Machine-learning estimates, not calculations

Compound & Theory & Remark & Result \\
\hline
hexagonal Ti$_{2}$GaC(0001) with a cubic ScPt(111) overlayer & surrogate r2SCAN+rVV10 & - & work per unit area to separate the interface into two free surfaces 3.71 J/m2 \\
cubic ScB$_{12}$(111) with a face-centered cubic Rh(111) overlayer & surrogate r2SCAN+rVV10 & - & work per unit area to separate the interface into two free surfaces 5.69 J/m2 \\
tetragonal FePt(001) with a hexagonal ZrB$_{2}$(10$\bar{1}$1) overlayer & surrogate r2SCAN+rVV10 & - & work per unit area to separate the interface into two free surfaces 4.18 J/m2 \\
Pnma Ni3B(011) on Fm-3m Cu(100) & surrogate r2SCAN+rVV10 & - & work per unit area to separate the interface into two free surfaces 3.69 J/m2 \\
tetragonal Zn$_{3}$P$_{2}$(001) with a tetragonal AgLaOS(001) overlayer & surrogate r2SCAN+rVV10 & - & work per unit area to separate the interface into two free surfaces 1.48 J/m2 \\
tetragonal KAgO(101) with a hexagonal MoP(0001) overlayer & surrogate r2SCAN+rVV10 & this method failed a lab check: work of separation & work per unit area to separate the interface into two free surfaces 0.98 J/m2 \\
Co(0001)/Ta$_{2}$C(01$\bar{1}$2) (anti-CdI2 structure) & surrogate r2SCAN+rVV10 & this method has passed no lab check, and failed one on pairs that react & reversible work per unit area to separate the interface into two free surfaces 3.96 J/m2 \\
tetragonal Mo$_{5}$Si$_{3}$(110) with a hexagonal TaSi$_{2}$(10$\bar{1}$0) overlayer & surrogate r2SCAN+rVV10 & - & work per unit area to separate the interface into two free surfaces 4.17 J/m2 \\